Estimated by a model fitted to DFT

ML-HSE06 gives interstitial F beside Ca replacing a Ga atom in beta-Ga2O3 (C2/m) (remark: shallow levels aren't counted) a ε(+1/0) referenced to the valence band edge of 0.47 eV.